Estimated by a model fitted to DFT

* diamond (C), Al<sub>C</sub>-Ti<sub>C</sub> pair: estimated hybrid DFT (HSE06) pairing energy (positive if bound) for (Al<sub>C</sub>–Ti<sub>C</sub>) (q = +1) formed from Al<sub>C</sub> (q = 0) + Ti<sub>C</sub> (q = +1) 2.71 eV